Approximate values from a learned model for real and hypothetical materials (not simulated directly)

formula  symmetry  theory  Young's modulus [GPa]
K$_8$Gd$_3$Ga$_7$PdO$_{20}$  No. 12  ML-DFT (r2SCAN)  102
Ba-Pd-Ag compound Ba$_2$Pd$_2$Ag  No. 15  ML-DFT (r2SCAN)  45.6